# Values estimated by a neural network for known or invented materials (not first-principles results)

When the TiIn$_2$Ge(0001) surface in P6$_3$/mmc, #194 is calculated with ML-r2SCAN, the surface energy γ is 0.49 J/m2.